| compound | symmetry | system | theory | remark | result |
|---|---|---|---|---|---|
| a-Ge21Se60Te19 | - | - | ML-r2SCAN+rVV10 | a learned potential made the glass | mass density 4.5 g cm⁻³ |
| amorphous S39La26Sn24Al11 oxide | - | - | ML-r2SCAN meta-GGA | a learned potential made the glass | total dielectric constant (electronic + ionic) 11 |
| a-Si51Se49 | - | - | an ML model of a learned potential | - | mass density 3.2 g cm⁻³ |
| a-Hf0.8P0.2O2.1/4H-SiC | - | - | ML-r2SCAN with hybrid band edges | a learned potential made the glass; this method failed a lab check | conduction band offset (Hf0.8P0.2O2.1 minus 4H-SiC) 1.5 eV |
| SrGd2Ga2Se7(10-3) slab | P2_1/c, #14 | - | ML-r2SCAN meta-GGA | - | IP 5.5 eV |
| K2Ca2Si2O7 | P6_3/mmc, #194 | - | ML-HSE06 hybrid DFT | - | estimated energy band gap 5.6 eV |
| a-As11Ge9Te6Se74 | - | - | ML-r2SCAN meta-GGA | a learned potential made the glass | total dielectric constant (electronic + ionic) 10 |
| LaPdGa6 | P4/mmm, #123 | - | ML-r2SCAN meta-GGA | - | estimated energy band gap 0.0 eV |
| BiB2S4F | P32 | S on F's site, in the growth that favours it most | ML-r2SCAN with HSE06 band edges | further charges may be stable | midgap formation energy 1.0 eV |
| YB6(111) (calcium hexaboride type)/Fe(110) interface | - | - | ML-r2SCAN+rVV10 | this method failed a lab check | ideal work of separation (W_sep) 3.1 J m⁻² |
| Sr2IrSiSe6 | P2_1, #4 | antisite Se on the Sr sublattice | ML-HSE06 hybrid DFT | further charges may be stable | donor level (1+/0) above Ev 0.3 eV |
| Al0.375Ga0.625P/Zn0.375Cd0.625S on GaAs(001) | - | - | ML-HSE06 + SOC | this method failed a lab check | Ec(Zn0.375Cd0.625S) - Ec(Al0.375Ga0.625P) -0.4 eV |
| Fd-3m YPt2(110) on Cmc21 BaZnF4(010) | - | - | ML-r2SCAN+rVV10 | this method failed a lab check | separation work 1.1 J m⁻² |
| Fe3ZnC3(001) slab | Pmma, #51 | - | ML-r2SCAN+D4 | - | γ_surf 1.4 J m⁻² |
| β-AlxIn1−xGaO3 (x = 0.75)/β-(AlxGa1−x)2O3 (x = 0.375), strained to β-In0.25Ga1.75O3 (010) | - | - | an ML model of a dielectric-dependent hybrid + SOC | this method failed a lab check | Ev(β-Al0.75In0.25GaO3) - Ev(β-Al0.75Ga1.25O3) 0.0 eV |
| SIr2Zn | Pmmm | - | ML-r2SCAN meta-GGA | - | B0 186 GPa |
| IrLu/a-HfSiO4 interface | - | - | ML-r2SCAN meta-GGA | a learned potential made the glass | unrelaxed W_sep 2.2 J m⁻² |
| DyCr9BC2(111) slab | Pnma, #62 | - | ML-r2SCAN meta-GGA | - | work function Φ 3.7 eV |
| In0.5Al0.25Ga0.25As/In0.375Al0.625As0.9375P0.0625, strained to In0.25Al0.75As (001) | - | - | ML-HSE06 + SOC | this method failed a lab check | Ev(In0.5Al0.25Ga0.25As) - Ev(In0.375Al0.625As0.9375P0.0625) 0.2 eV |
| YScCu10 | R3m | - | ML-r2SCAN meta-GGA | - | shear elastic modulus 46 GPa |
| amorphous 98SiO2–2Y2O3 (mol%) | - | - | ML-HSE06 hybrid DFT | a learned potential made the glass | estimated band gap including tail states 6.3 eV |
| monoclinic TaSb2(001) on a cubic Ca(100) substrate, fit 2 | - | - | ML-r2SCAN+rVV10 | this method failed a lab check | separation work 2.5 J m⁻² |
| monolayer InSe on Ru(0001) | - | - | ML-r2SCAN+rVV10 | - | unrelaxed work of adhesion 1.5 J m⁻² |
| BiGa2OF7 | Imm2, #44 | - | ML-r2SCAN meta-GGA | - | heat of formation -2.6 eV atom⁻¹ |